monoclinic TbAg(Ge2O4)(SeO4)·H2O (No. 12)
functional: ML-r2SCAN+rVV10
m$_e$*: 0.50 m₀

hexagonal Mo1 S1 Se1 (P$\bar{6}$m2), oxygen replacing sulfur (O$_\text{S}$), in the growth that favours it most
functional: ML-r2SCAN+rVV10 with HSE06 band edges
remark: further charges may be stable
energy of defect formation with the Fermi level at the gap centre: 0.81 eV

monoclinic Ge2 Hg1 Ni1 O6 (C2/c)
functional: ML-r2SCANh
clamped-ion dielectric permittivity ε(∞): 3.86

LiCl(100)/GaBO$_3$(10$\bar{1}$4) stack
functional: ML-r2SCAN+rVV10
remark: this method failed a lab check
interfacial work of separation: 0.47 J m⁻²

interface between a-Ta$_2$Ti$_2$O$_9$ and 4H-SiC
functional: ML-r2SCAN with hybrid band edges
remark: a learned potential made the glass; this method failed a lab check
conduction band offset ΔE$_c$ (positive if lower in 4H-SiC): -0.04 eV

tetragonal Ag1 O4 V1 Zn1 (I$\bar{4}$)
functional: ML-DFT (r2SCAN)
m$_e$*: 1.78 m₀

Be2Ge3O8 (P4332), Ge and Be on each other's sites, charge: 0
functional: ML-DFT (r2SCAN)
E$_f$ (close antisite pair): 2.30 eV

melt-quenched amorphous silicon boron magnesium oxynitride (B/(Si+B+Mg) = 0.28, Mg/(Si+B+Mg) = 0.07, N/(N+O) = 0.26)
functional: ML-DFT (r2SCAN)
remark: a learned potential made the glass
DC dielectric constant: 4.95

Sr3Ga2O6 (P21), (001) surface, from the bulk band edges
functional: ML-DFT (r2SCAN)
ionization energy: 4.92 eV

tetragonal Au1 Mo2 N1 Ti1 (P4/mmm)
functional: ML-DFT (r2SCAN)
formation energy from the elements: -0.52 eV per atom

(11$\bar{2}$4)-oriented hexagonal B1 Nb2 Sn1 surface (P6$_3$/mmc)
functional: ML-r2SCAN+rVV10
work function: 3.94 eV

As$_2$Se$_3$(010)/CaCrO$_4$(101) heterostructure
functional: ML-r2SCAN+rVV10 with HSE06 band edges
valence band offset ΔE$_v$ (positive if lower in CaCrO$_4$): 1.54 eV

orthorhombic Cd1 Mg2 Se3 (Fdd2), antisite selenium on the cadmium sublattice (Se$_\text{Cd}$)
functional: ML-hybrid DFT (HSE06)
remark: further charges may be stable
(+1/0) level relative to the valence band maximum: 0.77 eV

monoclinic Cu2 Fe1 Pd8 (C2/m)
functional: ML-DFT (r2SCAN)
predicted VBM–CBM gap: 0.00 eV

rhombohedral F6 Th1 Zn1 (R$\bar{3}$m), pair of Th_Zn and Zn_Th antisite defects, charge: 0
functional: ML-DFT (r2SCAN)
E$_f$ (close antisite pair): 2.45 eV

RbZnSbBr6 (P-31c)
functional: ML-r2SCAN+rVV10
m$_h$: 10.4 m₀

(010)-oriented orthorhombic Bi2 Ca1 Na2 Zn1 surface (Pmc2$_1$)
functional: ML-r2SCAN+rVV10
work function: 2.56 eV

tetragonal Am2 Ba3 O7 (I4/mmm)
functional: ML-DFT (r2SCAN)
bulk modulus K: 107 GPa

MoO$_3$(100)/Y$_6$WO$_{12}$(01$\bar{1}$2) heterostructure
functional: ML-r2SCAN+rVV10 with HSE06 band edges
valence band offset ΔE$_v$ (positive if lower in Y$_6$WO$_{12}$): -1.95 eV

crystalline Nb$_3$VC$_4$ in contact with a-HfSiO$_4$, interfacial oxygen 4.5 nm⁻²
functional: ML-DFT (r2SCAN)
remark: a learned potential made the glass
unrelaxed W$_{ad}$: 1.71 J m⁻²

Ba2HgF6 (Immm)
functional: ML-DFT (r2SCAN)
m$_e$*: 0.79 m₀

tetragonal Bi1 Hg1 In2 Sb3 (I4mm)
functional: ML-r2SCAN+rVV10
shear modulus: 15.6 GPa

clinohedrite (CaZnSiO$_4$·H$_2$O), at 300 K
functional: ML-DFT (r2SCAN)
phonon thermal conductivity of the isotopically pure crystal: 4.6 W m⁻¹ K⁻¹

monoclinic As1 H1 Rb2 Sn1 (C2/m)
functional: ML-r2SCAN+rVV10
bulk modulus K: 15.5 GPa

melt-quenched amorphous Hf$_{0.84}$Si$_{0.16}$O$_2$
functional: ML-DFT (r2SCAN)
remark: a learned potential made the glass
DC dielectric constant: 16.0

melt-quenched amorphous Ge$_{0.13}$Sb$_{0.31}$Te$_{0.13}$Se$_{0.43}$
functional: ML-r2SCAN with HSE06's shift
remark: a learned potential made the glass; this method failed a lab check
predicted Tauc gap: 1.00 eV

trigonal Al2 Ba5 Si7 (P31m)
functional: ML-DFT (r2SCAN)
electron-phonon resistivity at 300 K: 107 μΩ cm

orthorhombic Mg2 Po3 Sr1 (Immm)
functional: ML-r2SCAN+rVV10
m$_h$: 0.42 m₀

interface of In$_{0.0625}$Ga$_{0.9375}$P$_{0.75}$Sb$_{0.25}$ with AlAs (substrate: AlAs(001))
functional: ML-HSE06 + SOC
remark: this method failed a lab check
valence band offset ΔE$_v$ (positive if lower in AlAs): 0.67 eV

(010)-oriented orthorhombic Fe1 O4 Sb1 surface (Cmmm), from the bulk band edges
functional: ML-hybrid DFT (HSE06)
ionization energy: 8.86 eV

KFeH2F (P4/mmm)
functional: ML-r2SCAN+U
formation energy from the elements: -1.00 eV per atom

NbRh/BeTe(001)
functional: ML-r2SCAN with HSE06 band edges
remark: this method failed a lab check
n-type SBH: 2.03 eV